- In2TiB4 in Immm, no. 71: ML-r2SCAN ρλ product along the least favorable axis 27.9 ×10⁻¹⁶ Ω m²
- Zn5Al in Cmmm: ML-r2SCAN ρλ product along the least favorable axis 7.4 ×10⁻¹⁶ Ω m²
- Sc4Ru2PdZn in R-3m: ML-r2SCAN ρλ product along the least favorable axis 14.5 ×10⁻¹⁶ Ω m²
- Zn4Ir6CsAs2 in P4/mmm, no. 123: ML-r2SCAN ρλ product along the least favorable axis 91 ×10⁻¹⁶ Ω m²
- Sr2Zn3TeGe4 in P6/mmm: ML-r2SCAN ρλ product along the least favorable axis 179 ×10⁻¹⁶ Ω m²
- TaTiCu6Te8 in P-4m2, no. 115: ML-r²SCAN+rVV10 ρλ product along the least favorable axis 45.5 ×10⁻¹⁶ Ω m²
- GaMn5Ti6 in Immm, no. 71: ML-r2SCAN ρλ product along the least favorable axis 15.2 ×10⁻¹⁶ Ω m²
- LaZrRu in Cmce: ML-r2SCAN ρλ product along the least favorable axis 22.6 ×10⁻¹⁶ Ω m²
- Au3Zr5B in P63/mcm, no. 193: ML-r2SCAN ρλ product along the least favorable axis 34.3 ×10⁻¹⁶ Ω m²
- Ga2In2Rh4Ca3 in P-3m1, no. 164: ML-r2SCAN ρλ product along the least favorable axis 35.6 ×10⁻¹⁶ Ω m²
- ordered ScPt2Ga0.5Al0.5 in P4/mmm, no. 123: ML-r2SCAN ρλ product along the least favorable axis 21.2 ×10⁻¹⁶ Ω m²
- IrCo3Zr2P4 in P-4m2, no. 115: ML-r2SCAN ρλ product along the least favorable axis 32.5 ×10⁻¹⁶ Ω m²